crystal  space group  functional  VB spin-splitting coefficient α [eV Å]
SnTl$_{2}$AlAsO$_{6}$  #2  ML-r2SCAN + spin-orbit coupling  0.000
Cu$_{2}$NbSiSe$_{4}$  #23  ML-r2SCAN + spin-orbit coupling  0.151
Cd8In4Ag4Se8S7O  Cmcm  ML-r2SCAN + spin-orbit coupling  0.000
AlNaLi$_{2}$O$_{3}$  #67  ML-r2SCAN + spin-orbit coupling  0.000
ordered K$_{0.5}$Rb$_{0.5}$ScF$_{4}$  #15  ML-r2SCAN + spin-orbit coupling  0.000
C$_{24}$H$_{42}$N$_{2}$Br$_{2}$Pd  #2  ML-r2SCAN + spin-orbit coupling  0.000
MgRaBaSe$_{3}$  #62  ML-r2SCAN + spin-orbit coupling  0.000
Te$_{14}$H$_{17}$As$_{3}$O$_{2}$  #2  ML-r2SCAN + spin-orbit coupling  0.000